These calculated values have been blurred a little, so none is exact

We ran approximate HSE06 on Ga on Si's site next to Mg on Si's site in 4H-SiC [P63mc] and found that its charge-conserving binding energy for Ga_Si(-1) + Mg_Si(+1) → Ga_Si–Mg_Si(0) is 0.1 eV. We ran approximate HSE06 on interstitial Li beside La in place of one Hf atom in monoclinic HfO2 (remark: some electrons of La_Hf–Li_i(-2) may be the host's own; some electrons of Li_i(-1) may be the host's own) and found that its complex binding energy for total charge -2 is 0.05 eV.